# ML estimates for real and hypothetical materials (not calculations)

ML-r²SCAN run on hexagonal CeFe4Co (P-6m2, no. 187) finished: λ at the reflectance dip = 476 nm
ML-r²SCAN run on monoclinic Zr6Ir5Co (P2/m, no. 10) finished: λ at the reflectance dip = 462 nm
ML-r²SCAN run on orthorhombic Mn2Ir2GaAg (Ibam, no. 72) finished: λ at the reflectance dip = 496 nm
ML-r²SCAN run on Y2InAs (Cmcm) finished: λ at the reflectance dip = 560 nm
ML-r²SCAN run on cubic TiCo4Al (F-43m, no. 216) finished: λ at the reflectance dip = 492 nm
ML-r2SCAN+rVV10 run on orthorhombic Ba3Ti2Bi2 (Immm, no. 71) finished: λ at the reflectance dip = 573 nm
ML-r²SCAN run on tetragonal Ta2MnCo9 (P4/mmm, no. 123) finished: λ at the reflectance dip = 511 nm
ML-r2SCAN+rVV10 run on Hf4U7Nb2C13 (R-3m) finished: λ at the reflectance dip = 494 nm